# Output of a DFT surrogate for materials that may not exist (not simulated directly)

C2H6O2N4 (010) surface (P21/c, monoclinic), from the bulk band edges | ML-r2SCAN+rVV10 | ionization energy: 6.08 eV
single-layer PtTe2/In(101) interface | ML-r2SCAN+rVV10 with HSE06 band edges (remark: this method failed a lab check) | electron barrier: 0.60 eV
YCuS2(100) deposited on BaS3(100) | ML-r2SCAN+rVV10 (remark: this method failed a lab check) | work of separation: 0.70 J/m²
SrBAsO5 (P3121, trigonal) | ML-TASK | estimated band gap: 5.61 eV